These calculated values have been blurred a little, so none is exact.

For reference, the approximate HSE06 segregation energy (from the interior of Al0.25Ga0.75N) for silicon substituted for aluminum or gallium at the interface between Al₀.₂₅Ga₀.₇₅N and the GaN(0001) substrate (2.85 x 10^14 cm^-2) is -0.05 eV.
What does approximate r2SCAN (Ansatz, unrelaxed) give for the shift of the electron barrier of Ga_Si at the a-Ti₀.₅₀(Si,Ge)0.50/Si₀.₅Ge₀.₅ contact (wide sample 6, layer 3, site 3, nearest neighbors: 4 Si)? about 0.35 eV.
For reference, the approximate r2SCAN with HSE06 band edges electron barrier for an Y₃Si₅/Si (110) Schottky contact, with interfacial W (remark: this method failed its lab check) is 0.46 eV.
With the approximate HSE06 functional, the binding energy (positive if they attract) (between neutral defects) for calcium substituting for gallium complexed with germanium substituting for gallium in hexagonal GaN works out to about 3.33 eV.
